Neural-network predictions for known or invented materials (not calculations)

Calculations on a (110)-oriented surface of RuCr<sub>3</sub> (space group Cmcm, no. 63) with ML-r²SCAN yield a WF of 4.2 eV.
Calculations on a (20-21)-oriented surface of TiLaGe<sub>3</sub> (space group P6<sub>3</sub>/mmc, no. 194) with ML-r²SCAN yield a WF of 3.9 eV.